Estimates for ideal, clean interfaces

P4/mmm NbIr(110) on P63/mmc VP(10-10) | ML-r2SCAN+rVV10 | ideal work of separation (W_sep) 4.3 J/m^2
KHoS2(10-14) [R-3m] deposited on Cu2O(110) [Pn-3m] | ML-r2SCAN+rVV10 | ideal work of separation (W_sep) 1.3 J/m^2
Tc(10-10) [P63/mmc] deposited on Bi2OS2(001) [P4/nmm] | ML-r2SCAN+rVV10 (remark: this method failed a lab check: work of separation) | ideal work of separation (W_sep) 2.2 J/m^2
Cu(100) [Fm-3m] deposited on YMg(100) [Pm-3m] | ML-r2SCAN+rVV10 | ideal work of separation (W_sep) 2.6 J/m^2
Pm-3m CoGa(110) on I41/amd Mg2NF(101) | ML-r2SCAN+rVV10 (remark: this method failed a lab check: work of separation) | ideal work of separation (W_sep) 0.9 J/m^2
Bi(0001) [R-3m] deposited on W(110) [Im-3m] | ML-r2SCAN+rVV10 | ideal work of separation (W_sep) 1.5 J/m^2
Ti2C(100) [Fd-3m] deposited on KCl(100) [Fm-3m] | ML-r2SCAN+rVV10 (remark: this method failed a lab check: work of separation) | ideal work of separation (W_sep) 0.5 J/m^2
ScPd3(100) [Pm-3m] deposited on ZrSe3(001) [P21/m] | ML-r2SCAN+rVV10 (remark: this method failed a lab check: work of separation) | ideal work of separation (W_sep) 1.9 J/m^2
C(0001) [P63/mmc] deposited on BP(111)B [F-43m] | ML-r2SCAN+rVV10 (remark: this method failed a lab check: work of separation) | ideal work of separation (W_sep) 0.3 J/m^2
AlInN2(010) [Pmc21] [wurtzite (10-10)] deposited on SiC(110) [F-43m] | ML-r2SCAN+rVV10 | ideal work of separation (W_sep) 2.4 J/m^2
ZrO2(101) [P42/nmc] deposited on TbNiSb(110) [F-43m] | ML-r2SCAN+rVV10 | ideal work of separation (W_sep) 1.4 J/m^2
Pnnm Pd2B(010) on Fm-3m KH(110) | ML-r2SCAN+rVV10 (remark: this method failed a lab check: work of separation) | ideal work of separation (W_sep) 1.5 J/m^2
Pm-3m NbRh3(111) on P4/mmm FePt(101) | ML-r2SCAN+rVV10 | ideal work of separation (W_sep) 4.7 J/m^2
PdCoO2(01-15) [R-3m] deposited on Cu2HgSiTe4(110) [I-42m] | ML-r2SCAN+rVV10 (remark: this method failed a lab check: work of separation) | ideal work of separation (W_sep) 1.5 J/m^2
BaSnO3(100) [Pm-3m] deposited on ZnCl2(100) [Pna21] | ML-r2SCAN+rVV10 | ideal work of separation (W_sep) 1 J/m^2
I4/m Ti4O5(100) on P4/mmm NbRu(110) | ML-r2SCAN+rVV10 | ideal work of separation (W_sep) 3.8 J/m^2
WSi2(110) [I4/mmm] deposited on Pt2B(0001) [P63/mmc] | ML-r2SCAN+rVV10 | ideal work of separation (W_sep) 3.9 J/m^2
Al(001) on a TiSi2(111) (C49 type) substrate | ML-r2SCAN+rVV10 (remark: this method has passed no lab check, and failed one on pairs that react) | separation work 1.9 J/m^2
YAg(100) [Pm-3m] deposited on WB(001) [I41/amd] | ML-r2SCAN+rVV10 | ideal work of separation (W_sep) 3.8 J/m^2
HfB12(111) [Fm-3m] deposited on TcP3(100) [Pnma] | ML-r2SCAN+rVV10 (remark: this method failed a lab check: work of separation) | ideal work of separation (W_sep) 3 J/m^2
CoSi2(110) [Fm-3m] deposited on Nb3S4(10-10) [P63/m] | ML-r2SCAN+rVV10 | ideal work of separation (W_sep) 1.9 J/m^2
TiSi(001) [Pnma] deposited on Pd(111) [Fm-3m] | ML-r2SCAN+rVV10 | ideal work of separation (W_sep) 4.2 J/m^2
P4/mmm TiAl(110) on P41212 SiO2(100) | ML-r2SCAN+rVV10 (remark: this method failed a lab check: work of separation) | ideal work of separation (W_sep) 2.4 J/m^2
BaAg2(112) [Imma] deposited on P(010) [Cmce] | ML-r2SCAN+rVV10 (remark: this method failed a lab check: work of separation) | ideal work of separation (W_sep) 1 J/m^2